Estimates from a network trained on simulations for real and hypothetical materials (not simulated directly).

Q: What does ML-r²SCAN give for the LaIr5/aluminum nitride (10-10) contact?
A: The interfacial energy σ is 1.3 J/m2.

Q: What does ML-r²SCAN give for the erbium arsenide/6H-SiC(0001) contact?
A: The interfacial energy σ is 2.2 J/m2.

Q: What does ML-r²SCAN give for Sn on Ga2AsSb(001)?
A: The interfacial energy σ is 0.3 J/m2.

Q: What does ML-r²SCAN give for the LaOs2/Ga2AsP(001) contact?
A: The interfacial energy σ is -1.2 J/m2.

Task: estimate the ML-r²SCAN result for the ScZn/cadmium selenide (000-1) contact.
Answer: interfacial energy σ -1.1 J/m2

Q: What does ML-r²SCAN give for the zirconium monogermanide/AlGaN2(0001) contact?
A: The interfacial energy σ is 1.0 J/m2.

Task: estimate the ML-r²SCAN result for the VNi2Ga/germanium(100) contact.
Answer: interfacial energy σ 0.6 J/m2

Q: What does ML-r²SCAN give for the gold diantimonide/diamond(110) contact?
A: The interfacial energy σ is 4.3 J/m2.

Task: estimate the ML-r²SCAN result for the Ca2In/Cd2SeTe(110) contact.
Answer: interfacial energy σ -2.2 J/m2

Task: estimate the ML-r²SCAN result for the HfNi2Ga/aluminum antimonide (001) contact.
Answer: interfacial energy σ 0.6 J/m2

Q: What does ML-r²SCAN give for the TiCo2/β-Ga2O3(001) contact?
A: The interfacial energy σ is -0.4 J/m2.

Q: What does ML-r²SCAN give for the yttrium monosilicide/AlGaN2(000-1) contact?
A: The interfacial energy σ is 0.5 J/m2.

Q: What does ML-r²SCAN give for ZrCr2 on SiGe(001)?
A: The interfacial energy σ is -0.2 J/m2.

Task: estimate the ML-r²SCAN result for the Nb3Sb/boron phosphide (001) contact.
Answer: interfacial energy σ 1.3 J/m2

Task: estimate the ML-r²SCAN result for the MgIr2/indium arsenide (100) contact.
Answer: interfacial energy σ 0.7 J/m2

Task: estimate the ML-r²SCAN result for C49-TiSi2 on AlN(0001).
Answer: interfacial energy σ 2.0 J/m2

Task: estimate the ML-r²SCAN result for the platinum silicide/O-terminated diamond(110) contact.
Answer: interfacial energy σ -1.1 J/m2

Task: estimate the ML-r²SCAN result for the niobium monoxide/O-terminated diamond(110) contact.
Answer: interfacial energy σ -4.6 J/m2

Task: estimate the ML-r²SCAN result for TiSe on GaP(110).
Answer: interfacial energy σ 0.8 J/m2

Q: What does ML-r²SCAN give for the PdBi2/c-BN(001) contact?
A: The interfacial energy σ is 5.1 J/m2.

Q: What does ML-r²SCAN give for the RhBi/α-Ga2O3(0001) contact?
A: The interfacial energy σ is 1.3 J/m2.

Q: What does ML-r²SCAN give for TiGa3 on CdSe(10-10)?
A: The interfacial energy σ is 0.8 J/m2.

Q: What does ML-r²SCAN give for Ta5Si3 on AlN(10-10)?
A: The interfacial energy σ is 2.7 J/m2.

Q: What does ML-r²SCAN give for the RhSn/silicon(100) contact?
A: The interfacial energy σ is 0.3 J/m2.